Ba6SnNb4O18 (R-3m), tungsten substitutional on niobium (W_Nb) by ML-r2SCAN with HSE06 band edges (remark: further charges may be stable) → (+/0) thermodynamic transition level above the valence band edge 3.98 eV
LuSiO2(BO3) (P21/c), N on O's site by ML-r2SCAN with HSE06 band edges (remark: further charges may be stable) → (+/0) thermodynamic transition level above the valence band edge 1.13 eV
ordered Mg0.5Hg0.5Se (P3m1), interstitial lithium (Li_i) by ML-DD-RSH-CAM (remark: further charges may be stable) → (+/0) thermodynamic transition level above the valence band edge 1.60 eV
TiGe2O6 (C2/c), samarium substitutional on titanium (Sm_Ti) by ML-HSE (remark: further charges may be stable; 4f levels left out) → (+/0) thermodynamic transition level above the valence band edge 1.01 eV
C22H30NiS4 (P-1), Si on H's site by ML-DD-RSH-CAM (remark: further charges may be stable) → (+/0) thermodynamic transition level above the valence band edge 1.72 eV
CaO (Fm-3m), interstitial hydrogen (H_i) by ML-r2SCAN with HSE06 band edges (remark: further charges may be stable) → (+/0) thermodynamic transition level above the valence band edge 3.78 eV
MgAuInSe3 (Cm), aluminum substitutional on gold (Al_Au) by ML-r2SCAN+rVV10 with HSE06 band edges (remark: further charges may be stable) → (+/0) thermodynamic transition level above the valence band edge 0.68 eV
Li4Ca2MgSi2N6 (C2/m), copper substitutional on magnesium (Cu_Mg) by ML-r2SCAN with HSE06 band edges (remark: further charges may be stable) → (+/0) thermodynamic transition level above the valence band edge 1.13 eV